Please note that all values here are machine-learned estimates of the indicated method's results, not actual calculations or measurements. Some random noise has been added.

The predicted best-site segregation energy for La3In on Si(001) with interstitial Cr at the interface (remark: an idealized interface), using surrogate r2SCAN, is about -1.6 eV.
As for an interstitial W atom at the Cu3Se2/Si(001) interface (remark: an idealized interface), the segregation energy per atom (most stable interface position minus a position inside the semiconductor) with surrogate r2SCAN comes out at about -1.0 eV.
The segregation energy (dopant energy at the best interface site minus that inside the semiconductor) obtained with surrogate r2SCAN for an interface between Ba (bcc) and SiGe(110) containing interstitial S (remark: an idealized interface) is -3.9 eV.
With the surrogate r2SCAN functional, the best-site segregation energy for a single In atom replacing Si at the interface of Si(111) with an overlayer of Pt2Ge (remark: an idealized interface) works out to -1.4 eV.
When the LaSe/SiGe(001) heterointerface hosting the N interstitial (remark: an idealized interface) is treated with surrogate r2SCAN, the interfacial segregation energy is -2.15 eV.
Entry for Zn on the Si sublattice at the buried interface of AuCu3-covered Si(001) (remark: an idealized interface): surrogate r2SCAN dopant segregation energy (best interface site relative to the semiconductor interior, negative if the interface is preferred) = -1.59 eV.
Density functional theory with surrogate r2SCAN puts the best-site segregation energy (interface minus semiconductor interior) for Sn at a site normally held by Si at the interface of Si(111) with an overlayer of V3B2 (remark: an idealized interface) at about -0.62 eV.
The surrogate r2SCAN data give the bulk-to-interface segregation energy for a substitutional Al atom at the SiGe(001) face beneath a layer of LaPd3 (remark: an idealized interface) as -0.87 eV.
Entry for the Au interstitial at the plane of contact between PtAl2 and Si(110) (remark: an idealized interface): surrogate r2SCAN segregation energy (final minus initial energy as the dopant leaves the semiconductor interior for the best interface site) = -2.26 eV.
